Machine-learning estimates, not calculations

Crystal	Method	Remark	Work of separation [J/m²]
cubic K₂SnCl₆ (100) grown on ε-ZnO₂H₂ (001)	estimated r²SCAN+rVV10	-	0.43
tetragonal MnIr (112) grown on cubic MgPd (111)	estimated r²SCAN+rVV10	-	3.54
hexagonal ScB₂ (0001) grown on rhombohedral NdAlO₃ (0001)	estimated r²SCAN+rVV10	this method failed a lab check: work of separation	2.3
monoclinic Pt₃Si (110) grown on hexagonal Dy (0001)	estimated r²SCAN+rVV10	-	4.31